README: all listed values are machine-learned estimates of what the stated method would give and should not be cited as calculations or measurements. Some random noise has been added.

Method: ML-r2SCAN; property: best-site segregation energy (interface minus semiconductor interior); structure: a substitutional Bi atom in the interfacial region of Sc3Si5/Ge(001) (remark: an idealized interface); value: -1.1 eV.
Our ML-r2SCAN estimate of the interface segregation energy (referenced to the dopant inside the semiconductor, negative if the best interface site attracts it) for an extra Mo atom between lattice sites at the Er5Si3 (Mn5Si3 type)/Si(001) interface (remark: an idealized interface) is -2.2 eV.
The solute segregation energy (energy with the dopant at its preferred interface site less that with it in the semiconductor) obtained with ML-r2SCAN for P substituting for Si at the buried interface of ScZn12-covered Si(111) (remark: an idealized interface) is -0.72 eV.
System: Yb3Si5 on SiGe(001) with the Sn_Si substitutional defect at the interface (remark: an idealized interface); functional: ML-r2SCAN; segregation energy (final minus initial energy as the dopant leaves the semiconductor interior for the best interface site): about -0.01 eV.
For Ga at a site normally held by Si located at the Si(001)/amorphous Al0.6Nd0.4O1.5 boundary (remark: an idealized interface; a learned potential made the glass), the segregation energy (energy change on moving the dopant from inside the semiconductor to its most stable interface site) at the ML-r2SCAN level of theory is -0.2 eV.
This section concerns substitutional Zn on the Si site at the boundary between Si(001) and a film of Ti5Sn3 (relaxed from COD 1541129) (remark: an idealized interface), whose interface segregation energy (lowest-energy interface site minus semiconductor bulk site) in ML-r2SCAN is -2.32 eV.
For reference, the ML-r2SCAN segregation energy (final minus initial energy as the dopant leaves the semiconductor interior for the best interface site) for a single Zn interstitial at the buried interface of Ag-covered Si(110) (remark: an idealized interface) is -1.9 eV.
Checked the ML-r2SCAN segregation energy per atom (most stable interface position minus a position inside the semiconductor) for B at a site normally held by Ge at the interface between amorphous Al2Si2O7 and Ge(001) (remark: an idealized interface; a learned potential made the glass) and got -2.8 eV.
For the segregation energy (best interface site versus semiconductor bulk, negative values favour pile-up) for the S-on-Si substitution at the junction of Sc5Si3 (Mn5Si3 type) and SiGe(001) (remark: an idealized interface), the ML-r2SCAN value is -4.2 eV.
Question: For the B_Si substitutional defect at the interface that SiGe(001) forms with Sr5Si3 (remark: an idealized interface), what is the energy of segregation (dopant at the optimal interface site minus dopant in the semiconductor) in ML-r2SCAN? Answer: -0.67 eV.
Our ML-r2SCAN estimate of the interface segregation energy (referenced to the dopant inside the semiconductor, negative if the best interface site attracts it) for Si occupying one Ge site located at the Ge(110)/Au boundary (remark: an idealized interface) is -0.3 eV.
When substitutional P on the Si site at the SiGe(110) face beneath a layer of ZrVSi (remark: an idealized interface) is treated with ML-r2SCAN, the minimum segregation energy (interface minus semiconductor interior, at the most favourable site) is -2.3 eV.
ML-r2SCAN | the Fe interstitial at the Si(110) face beneath a layer of Cr3Si (remark: an idealized interface) | segregation energy per atom (most stable interface position minus a position inside the semiconductor) | -2.70 eV
At the ML-r2SCAN level, the best-site segregation energy (interface minus semiconductor interior) for one Cr atom in an interstitial position in the interfacial region of Re2P/Si(001) (remark: an idealized interface) is about -2.6 eV.
